Machine-learning estimates, not calculations

estimated r²SCAN+rVV10 predicts that a film of orthorhombic Au₂O₃(010) on cubic AgCl(110) has a W_sep of 1.6 J m⁻².
estimated r²SCAN+rVV10 predicts that a film of hexagonal Mg(101̄0) on cubic LaMg₂(100) has a W_sep of 1.5 J m⁻².
estimated r²SCAN+rVV10 gives a film of hexagonal MoTe₂(0001) on rhombohedral RbHoS₂(0001) a W_sep of 0.21 J m⁻².
estimated r²SCAN+rVV10 predicts that F-43m ScNiBi(110) on Fm-3m NaBr(100) has a W_sep of 0.44 J m⁻².
estimated r²SCAN+rVV10 predicts that a film of CsCl-type SmRh(110) on cubic BN(100) (remark: this method failed a lab check: work of separation) has a W_sep of 2.92 J m⁻².
estimated r²SCAN+rVV10 gives a film of cubic LaZn(110) on cubic TaN(100) a W_sep of 2.13 J m⁻².
estimated r²SCAN+rVV10 predicts that P-3m1 Ta2C(01-11) on R32 Ni3S2(10-11) has a W_sep of 2.73 J m⁻².
estimated r²SCAN+rVV10 predicts that a film of tetragonal Zr₅Te₄(100) on monoclinic ZrSe₃(101) (remark: this method failed a lab check: work of separation) has a W_sep of 0.46 J m⁻².